Surrogate-model predictions

Within ML-HSE06, a fluorine atom at an interstitial site beside a hafnium atom occupying a gallium site in wurtzite GaN is found to have an energy released by the reaction Hf_Ga(+1) + F_i(0) → Hf_Ga–F_i(+1) of 0.58 eV.

Within estimated HSE06, a nearest-neighbor pair of Ge replacing a W atom and Cu substituting for W in bulk 2H-WSe2 is found to have a binding energy associated with Cu_W(0) + Ge_W(-1) → Cu_W–Ge_W(-1) of 0.46 eV.

Within ML-estimated HSE06, P on Si's site next to S on C's site in 3C-SiC (F-43m) (remark: shallow levels aren't counted) is found to have a ε(+2/+1) measured down from the conduction band edge of 0.64 eV.

A single C atom replacing O and Na at an interstitial site side by side in HfZrO4 (Pc) (an ordered alloy) was studied in ML-predicted HSE06 (remark: shallow levels aren't counted), where its energy of the +3/+1 transition below the conduction band bottom equals 2.76 eV.

Within ML-r2SCAN, the Cr interstitial in charge state +3 in Si (Fd-3m) (diamond-cubic) is found to have a migration energy of 1.3 eV.

Ti at a site normally held by Zn immediately neighbouring one Na atom in place of a host Ga atom in InGaZnO4 (P2/m) (an ordered alloy) was studied in ML-predicted HSE06, where its binding energy for Na_Ga(-2) + Ti_Zn(+2) → Na_Ga–Ti_Zn(0) equals 1.53 eV.

Magnesium in place of one hafnium atom beside substitutional lithium on the hafnium sublattice in monoclinic HfO2 was studied in surrogate HSE06, where its E_B (neutral) equals 1.12 eV.

Mobile interstitial S carrying total charge +1 in Si2N2O (orthorhombic) was studied in ML-r2SCAN, where its migration barrier equals 0.77 eV.

A complex of Li at a site normally held by Sn and one Al atom in place of a host Sn atom at nearest-neighbour separation in tetragonal rutile SnO2 was studied in estimated HSE06, where its complex binding energy, Al_Sn(0) + Li_Sn(+1) → Al_Sn–Li_Sn(+1) equals 1.24 eV.

The first-neighbour pair formed by a single Na interstitial and an extra K atom between lattice sites in diamond-cubic Ge was studied in estimated HSE06, where its energy gain upon K_i(+1) + Na_i(+1) + 2 e⁻ → K_i–Na_i(0) equals 0.04 eV.

A vacancy on the Si sublattice in the first coordination shell of the Be-on-Si substitution in low quartz (SiO2) was studied in surrogate HSE06 (remark: shallow levels aren't counted), where its transition level above valence band (-1/-2) equals 3.6 eV.

Within ML-predicted HSE06, the nearest-neighbour configuration of N on the O sublattice and Ca on the Zn sublattice in wurtzite ZnO (remark: shallow levels aren't counted) is found to have a +4/+3 ionization level above the VBM of 0.01 eV.

Within ML-HSE06, a C_Ge substitution next to a copper atom at an interstitial site in rutile GeO2 is found to have a binding energy (positive if they attract) (C_Ge(0) + Cu_i(0) + e⁻ → C_Ge–Cu_i(-1)) of 1.93 eV.

Within surrogate HSE06, an extra, interstitial Cr atom beside a Be_i interstitial in bixbyite In2O3 (Ia-3) (remark: shallow levels aren't counted) is found to have a +5/+4 ionization level above the VBM of 0.88 eV.

Substitutional B on the Ni sublattice diffusing with a Ni vacancy in Ni (Fm-3m) (fcc) was studied in ML-estimated r2SCAN, where its diffusion barrier equals 1.08 eV.

Within ML-estimated HSE06, substitutional P on the Si site and the Se_Si substitutional defect side by side in SiGe, ordered as zinc blende (the real alloy is random) is found to have a binding energy (positive if they attract) (P_Si(+1) + Se_Si(0) + e⁻ → P_Si–Se_Si(0)) of 0.27 eV.